Surrogate-model predictions

At the ML-predicted hybrid DFT (HSE06) level, the C–Ti complex (CO–TiSn) in rutile tin(IV) oxide shows an association energy (C_O²⁺ + Ti_Sn⁰ → (C_O–Ti_Sn)²⁺, energy cost of separating the pair) of 0.7 eV.